ML-HSE06 predicts that Cr3GaHg2Se8 in P-1 has a high-frequency dielectric constant ε∞ of 9.8.

ML-HSE06 gives Au2MgF8 in P3 a high-frequency dielectric constant ε∞ of 2.45.

ML-HSE06 gives Cd2AuGaTe4 in I-42m a high-frequency dielectric constant ε∞ of 9.2.

ML-r²SCAN gives Sb2AsO2 in C2/m a r2SCAN high-frequency relative permittivity of 10.4.

ML-r²SCAN gives Sn3Zn13Se3S13 in R-3 a r2SCAN high-frequency relative permittivity of 6.97.

ML-r²SCAN predicts that Ca2In2Te3 in R-3m has a r2SCAN high-frequency relative permittivity of 9.6.

ML-HSE06 gives ZnBa2S2F2 in P-4m2 a high-frequency dielectric constant ε∞ of 3.96.

ML-HSE06 gives Mn17Mg13O48 in P-1 a high-frequency dielectric constant ε∞ of 4.88.

ML-HSE06 gives Pb2OBrF in Cmme a high-frequency dielectric constant ε∞ of 4.51.

ML-HSE06 gives Ba2Na(PSe4)2 in R-3 a high-frequency dielectric constant ε∞ of 5.43.

ML-r²SCAN+U and HSE06 gives K2Co(SO4)2·2H2O in P-1 a high-frequency dielectric constant ε∞ of 2.34.

ML-HSE06 gives In2Ca3P4 in C2/c a high-frequency dielectric constant ε∞ of 8.3.